Q: What does ML-HSE06 give for a Mg substitutional on Cu in Cu₃NbSe₂S₂ [Cmm2] (remark: further charges may be stable)?
A: The ε(0/+1) − E_v is 1.6 eV.